Estimates for ideal, clean interfaces

According to ML-estimated r2SCAN+rVV10, PtSn(10-11) on Gd3BiO3(001) (remark: this method failed a lab check: work of separation) has a work of separation of 1.8 J/m². According to ML-estimated r2SCAN+rVV10, Ta2C(0001) on bcc W(100) has a work of separation of 5.7 J/m². According to ML-estimated r2SCAN+rVV10, MgMoN2(10-10) on Ba5Nb4O15(0001) has a work of separation of 1.3 J/m². According to ML-estimated r2SCAN+rVV10, Y3Ge4(001) on PtGe(001) has a work of separation of 2.1 J/m². According to ML-estimated r2SCAN+rVV10, R-3m HgIn(01-12) on P-3m1 Ta2C(0001) has a work of separation of 3 J/m². According to ML-estimated r2SCAN+rVV10, PdAs2(100) on Ba2PbO4(001) (remark: this method failed a lab check: work of separation) has a work of separation of 1.6 J/m². According to ML-estimated r2SCAN+rVV10, Fm-3m ThN(111) on P63/mmc Mg(10-11) has a work of separation of 1.8 J/m². At the ML-estimated r2SCAN+rVV10 level, Rh(001) on NaTaO3(001) (orthorhombic perovskite structure) (remark: this method failed a lab check: a work of adhesion's change between two substrates) shows a work of separation of 1.4 J/m². At the ML-estimated r2SCAN+rVV10 level, NbP(001) on HfSiO4(101) (remark: this method failed a lab check: work of separation) shows a work of separation of 2 J/m². According to ML-estimated r2SCAN+rVV10, Fm-3m LaMg3(110) on P21/c Ba2TiO4(10-1) (remark: this method failed a lab check: work of separation) has a work of separation of 1.3 J/m². According to ML-estimated r2SCAN+rVV10, I4/mcm Ta2Si(112) on P3121 AlPO4(0001) (remark: this method failed a lab check: work of separation) has a work of separation of 2.5 J/m². According to ML-estimated r2SCAN+rVV10, SrUO4(01-12) on Y2Si2O7(110) has a work of separation of 1.4 J/m². At the ML-estimated r2SCAN+rVV10 level, ScNi2(100) on Nb3Sn(100) shows a work of separation of 3.8 J/m². According to ML-estimated r2SCAN+rVV10, Mg2GeO4(110) on ScAlN2(010) [wurtzite (10-10)] has a work of separation of 2.1 J/m². At the ML-estimated r2SCAN+rVV10 level, a Cd(0001)/rutile-structured GeO2(101) stack (remark: this method failed a lab check: a work of adhesion's change between two substrates) shows a work of separation of 0.8 J/m². At the ML-estimated r2SCAN+rVV10 level, CaIn2P2(0001) on Cu2S(102) shows a work of separation of 1.3 J/m². At the ML-estimated r2SCAN+rVV10 level, I4/mmm ZrH2(101) on P6/mmm VB2(10-11) shows a work of separation of 3 J/m². At the ML-estimated r2SCAN+rVV10 level, P4/mmm NbIr(110) on P21/c ZnAs2(100) (remark: this method failed a lab check: work of separation) shows a work of separation of 2.4 J/m². At the ML-estimated r2SCAN+rVV10 level, MoN(10-10) on CuInS2(110) (remark: this method failed a lab check: work of separation) shows a work of separation of 1.8 J/m². At the ML-estimated r2SCAN+rVV10 level, Fd-3m Ti2C(110) on Pnma YF3(010) (remark: this method failed a lab check: work of separation) shows a work of separation of 1 J/m². At the ML-estimated r2SCAN+rVV10 level, a Cu(001)/LiTaO3(11−20) stack (remark: this method failed a lab check: a work of adhesion's change between two substrates) shows a work of separation of 1 J/m². At the ML-estimated r2SCAN+rVV10 level, BaCu2O2(100) on RbLuO2(0001) shows a work of separation of 0.4 J/m². At the ML-estimated r2SCAN+rVV10 level, Sc3InN(100) on CoGa3(100) shows a work of separation of 2.7 J/m². According to ML-estimated r2SCAN+rVV10, P-62m TaN(10-10) on P-3m1 NiTe2(0001) has a work of separation of 1.9 J/m². According to ML-estimated r2SCAN+rVV10, MgPd(110) on Lu(0001) has a work of separation of 2.8 J/m². According to ML-estimated r2SCAN+rVV10, I4/mmm WSi2(001) on P-3m1 Pr2O2Se(01-11) (remark: this method failed a lab check: work of separation) has a work of separation of 1.5 J/m². At the ML-estimated r2SCAN+rVV10 level, a Hf(0001)/HfGeO4(112) stack (remark: this method failed a lab check: a work of adhesion's change between two substrates) shows a work of separation of 3.4 J/m². According to ML-estimated r2SCAN+rVV10, a Ce(111)/Pd2Si(10−11) stack (remark: this method has passed no lab check, and failed one on pairs that react) has a work of separation of 3.1 J/m². According to ML-estimated r2SCAN+rVV10, InSb(111)A on SrAgP(0001) has a work of separation of 1.2 J/m². At the ML-estimated r2SCAN+rVV10 level, PbClF(001) on tetragonal BaTiO3(100) shows a work of separation of 0.8 J/m². According to ML-estimated r2SCAN+rVV10, Tm(10-11) on ZrB2(10-11) has a work of separation of 3.2 J/m². According to ML-estimated r2SCAN+rVV10, GaF3(10-14) on KTaO3(110) has a work of separation of 1.5 J/m².